| Compound | Space group | Theory | Cohesive energy [eV/atom] |
|---|---|---|---|
| CaPt$_{2}$Ti | P4/mmm | ML-r²SCAN | 5.50 |
| Co$_{6}$Nb$_{7}$S$_{10}$SiTe$_{3}$ | Fm$\bar{3}$m | ML-r²SCAN | 5.05 |
| GeIr$_{12}$Mn$_{3}$ | P4/mmm | ML-r²SCAN | 6.38 |
| As$_{2}$InLu | P3m1 | ML-r²SCAN+rVV10 | 4.22 |
| YIr2PdP | P4/mmm | ML-r²SCAN | 6.03 |
| Pd$_{2}$YZn$_{10}$ | P2/c | ML-r²SCAN | 2.40 |
| Au$_{3}$Ga$_{2}$In$_{7}$Mg$_{4}$ | Cmcm | ML-r²SCAN | 2.66 |
| Ba9Mg2Ge3S5O4 | C2/m | ML-r²SCAN+rVV10 | 4.85 |
| MoRhW$_{4}$ | Cmmm | ML-r²SCAN | 7.17 |
| Be$_{24}$Ga$_{23}$N$_{24}$O$_{24}$P | Cm | ML-r²SCAN | 5.13 |
| Cd$_{6}$O$_{8}$Rh | Fm$\bar{3}$m | ML-r²SCAN | 3.48 |
| La28Mn2V8In21 | I-4m2 | ML-r²SCAN | 3.90 |